Estimated by a model fitted to DFT

| crystal | method | remark | result |
|---|---|---|---|
| P-31c Ti6O(10-10) on Pnma Ca2Si(001) | ML-r²SCAN+rVV10 | this method failed a lab check: work of separation | interface separation energy 1.91 J m-2 |
| ZrSe₃(001) [P2₁/m] covered by MgAu(110) [Pm3̄m] | ML-r²SCAN+rVV10 | this method failed a lab check: work of separation | interface separation energy 0.97 J m-2 |
| BaMg₂P₂(0001) [P3̄m1] covered by Gd₂BiO₂(101) [I4/mmm] | ML-r²SCAN+rVV10 | this method failed a lab check: work of separation | interface separation energy 1.04 J m-2 |
| P6/mmm ZrB2(11-20) on Cmcm FeAl6(001) | ML-r²SCAN+rVV10 | - | interface separation energy 3.41 J m-2 |
| Pt₂Si(101) [I4/mmm] covered by TaAs(103) [I4₁md] | ML-r²SCAN+rVV10 | - | interface separation energy 2.06 J m-2 |
| AgBr(110) [Fm3̄m] covered by GaTe(201̄) [C2/m] | ML-r²SCAN+rVV10 | - | interface separation energy 0.32 J m-2 |
| P63/mmc Ti(0001) on Fm-3m PbS(111) | ML-r²SCAN+rVV10 | this method failed a lab check: work of separation | interface separation energy 3.01 J m-2 |
| P4/mmm Ba2Nb5O9(001) on Pnnm Pd2B(010) | ML-r²SCAN+rVV10 | - | interface separation energy 1.43 J m-2 |
| Fm-3m NbN(100) on P21/c LaVO4(001) | ML-r²SCAN+rVV10 | this method failed a lab check: work of separation | interface separation energy 1.62 J m-2 |
| ZnTe(110) [F4̄3m] covered by HoN(100) [Fm3̄m] | ML-r²SCAN+rVV10 | - | interface separation energy 0.48 J m-2 |
| Cu₃Au(110) [Pm3̄m] covered by SrSn₂As₂(0001) [R3̄m] | ML-r²SCAN+rVV10 | - | interface separation energy 1.3 J m-2 |
| P-6m2 TaN(10-10) on Pm-3m VRh3(110) | ML-r²SCAN+rVV10 | - | interface separation energy 2.96 J m-2 |
| Ta₂GaC(0001) [P6₃/mmc] covered by Ti₃AlC₂(0001) [P6₃/mmc] | ML-r²SCAN+rVV10 | - | interface separation energy 5.38 J m-2 |
| P6/mmm LaZn5(11-21) on R-3c Ga2O3(10-11) | ML-r²SCAN+rVV10 | this method failed a lab check: work of separation | interface separation energy 2.18 J m-2 |
| Pt(111) bonded to LaInO₃(100) | ML-r²SCAN+rVV10 | this method failed a lab check: a work of adhesion's change between two substrates | work of interfacial separation per unit area 1.76 J m-2 |
| PbS(111) [Fm3̄m] covered by ZrSe₂(0001) [P3̄m1] | ML-r²SCAN+rVV10 | - | interface separation energy 0.29 J m-2 |
| Cmc21 WP2(010) on R-3 Ba2BiSbO6(10-11) | ML-r²SCAN+rVV10 | this method failed a lab check: work of separation | interface separation energy 0.51 J m-2 |
| GaSb(100) [F4̄3m] covered by TiO(201̄) [C2/m] | ML-r²SCAN+rVV10 | this method failed a lab check: work of separation | interface separation energy 1.51 J m-2 |
| Im-3m Cr(100) on Fm-3m ScS(100) | ML-r²SCAN+rVV10 | - | interface separation energy 1.51 J m-2 |
| Fd-3m LaRu2(110) on I-42d CuGaS2(110) | ML-r²SCAN+rVV10 | this method failed a lab check: work of separation | interface separation energy 2.26 J m-2 |
| La₂O₂Se(0001) [P3̄m1] covered by Gd₃BiO₃(201̄) [C2/m] | ML-r²SCAN+rVV10 | - | interface separation energy 1.45 J m-2 |
| P63/mmc Ru(0001) on P6/mmm AlB2(10-12) | ML-r²SCAN+rVV10 | - | interface separation energy 3.94 J m-2 |
| AgTaF₆(001) [P4₂/mcm] covered by NbSe₃(001) [P2₁/m] | ML-r²SCAN+rVV10 | this method failed a lab check: work of separation | interface separation energy 0.48 J m-2 |
| Y₅Ge₃(0001) [P6₃/mcm] covered by NbN(101̄0) [P6̄m2] | ML-r²SCAN+rVV10 | - | interface separation energy 2.14 J m-2 |